Learned estimates of DFT results for possibly hypothetical materials (not simulated directly)

ML-r²SCAN with HSE06 band edges predicts that interstitial O (O$_{\mathrm{i}}$) in rhombohedral aluminum rhenium oxide Al$_{31}$ReO$_{48}$ [#146] (Δμ at the growth limit of lowest defect ΔH$_f$) (remark: further charges may be stable) has a formation energy (E$_F$ = E$_g$/2) of 4.13 eV.